Predictions of a model fitted to DFT for known or invented materials

- Fe3NiGe (P2_13, #198), (210) surface plane: ML-r²SCAN surface energy σ 1.9 J m⁻²